Estimated by a model fitted to DFT

When monoclinic manganese phosphorus trisulfide (001) grown on cubic calcium fluoride (111) is calculated with ML-predicted r2SCAN+rVV10, the work of separation is 0.25 J/m².